* Bi2SeS2 (Pnma): an ML model of an independent-particle absorption spectrum (r2SCAN, shifted to HSE06's gap) index of refraction n for 589 nm light 4.88
* monoclinic barium bismuth tungsten oxide (BaBi2WO7) (P2_1/c, No. 14): ML-r2SCAN shifted to the HSE06 gap index of refraction n for 589 nm light 2.37
* C13H17BrN4O3 (P-1): ML-r2SCAN+rVV10 shifted to the HSE06 gap index of refraction n for 589 nm light 1.88
* Rb2Cd2PdCl8 (P-1): ML-r2SCAN+rVV10 shifted to the HSE06 gap index of refraction n for 589 nm light 1.80
* rhombohedral titanium ruthenium antimonide (Ti2Ru3Sb2) (R3m, No. 160): ML-r2SCAN shifted to the HSE06 gap index of refraction n for 589 nm light 6.23
* monoclinic cadmium cobalt chloride (Cd3CoCl8) (C2/m, No. 12): ML-r2SCAN+U+rVV10 shifted to the HSE06 gap index of refraction n for 589 nm light 1.86
* orthorhombic rubidium thallium iodide (RbTl3I4) (Cmmm, No. 65): ML-r2SCAN+rVV10 shifted to the HSE06 gap index of refraction n for 589 nm light 2.33
* tetragonal rubidium thallium neptunium fluoride (RbTl2NpF8) (I-4m2, No. 119): ML-r2SCAN shifted to the HSE06 gap index of refraction n for 589 nm light 1.82
* tetragonal Be2O(CN2) (P-4m2, No. 115): ML-r2SCAN+rVV10 shifted to the HSE06 gap index of refraction n for 589 nm light 1.94
* monoclinic Ca2LaAgSe3S (P2/m, No. 10): ML-r2SCAN shifted to the HSE06 gap index of refraction n for 589 nm light 2.68
* rhombohedral K7LaRhTa7O24 (R3m, No. 160): ML-r2SCAN shifted to the HSE06 gap index of refraction n for 589 nm light 2.21
* tetragonal potassium hexafluororhenate(IV) (P4_2/mnm, No. 136): ML-r2SCAN shifted to the HSE06 gap index of refraction n for 589 nm light 1.48
* monoclinic Nb3AsPbI13 (P2, No. 3): ML-r2SCAN+rVV10 shifted to the HSE06 gap index of refraction n for 589 nm light 3.16
* orthorhombic barium magnesium fluoride (Cmcm, No. 63): ML-r2SCAN shifted to the HSE06 gap index of refraction n for 589 nm light 1.49
* monoclinic cadmium molybdenum fluoride (CdMoF6) (Cm, No. 8): ML-r2SCAN+U shifted to the HSE06 gap index of refraction n for 589 nm light 1.59
* C10H8B2N4F4 (C2/m): ML-r2SCAN+rVV10 shifted to the HSE06 gap index of refraction n for 589 nm light 2.05
* triclinic ZrZn8S3O19 (P1, No. 1): ML-r2SCAN shifted to the HSE06 gap index of refraction n for 589 nm light 1.78
* Rb3BaNp3Sn2S12 (C2/c): ML-r2SCAN+rVV10 shifted to the HSE06 gap index of refraction n for 589 nm light 2.64
* rhombohedral Y3Mn10V6Si9O43 (R-3m, No. 166): ML-r2SCAN+U shifted to the HSE06 gap index of refraction n for 589 nm light 1.98
* orthorhombic manganese iron uranium oxide (Mn3Fe3U2O16) (Ccc2, No. 37): ML-r2SCAN+U shifted to the HSE06 gap index of refraction n for 589 nm light 2.60
* triclinic yttrium manganese titanium oxide (Y4Mn3TiO12) (P-1, No. 2): ML-r2SCAN+U shifted to the HSE06 gap index of refraction n for 589 nm light 2.62
* orthorhombic WOBr2 (Immm, No. 71): ML-r2SCAN+rVV10 shifted to the HSE06 gap index of refraction n for 589 nm light 2.66
* ScGa3O6 (Pna21): ML-r2SCAN shifted to the HSE06 gap index of refraction n for 589 nm light 1.96
* CsKPb2Cl6 (Amm2): ML-r2SCAN+rVV10 shifted to the HSE06 gap index of refraction n for 589 nm light 1.96
* orthorhombic Cs4H2ClF (Imma, No. 74): ML-r2SCAN+rVV10 shifted to the HSE06 gap index of refraction n for 589 nm light 1.65
* monoclinic LiZr2(NbO4)3 (P2_1/c, No. 14): ML-r2SCAN shifted to the HSE06 gap index of refraction n for 589 nm light 2.23
* rhombohedral cesium tungsten rhenium oxide (Cs3WReO8) (R3m, No. 160): ML-r2SCAN shifted to the HSE06 gap index of refraction n for 589 nm light 1.82
* tetragonal Fr2Rb2OCl2 (I4/mmm, No. 139): ML-r2SCAN+rVV10 shifted to the HSE06 gap index of refraction n for 589 nm light 1.72
* monoclinic Rb3ScSb2Te6 (C2/m, No. 12): ML-r2SCAN+rVV10 shifted to the HSE06 gap index of refraction n for 589 nm light 4.48
* monoclinic barium yttrium gallium sulfide (BaYGaS4) (P2_1/m, No. 11): ML-r2SCAN+rVV10 shifted to the HSE06 gap index of refraction n for 589 nm light 2.41
* monoclinic sodium zinc arsenate (P2_1/c, No. 14): ML-r2SCAN+U shifted to the HSE06 gap index of refraction n for 589 nm light 1.65
* trigonal francium cerium actinium selenide (Fr3CeAc2Se6) (P3_121, No. 152): ML-r2SCAN+rVV10 shifted to the HSE06 gap index of refraction n for 589 nm light 2.09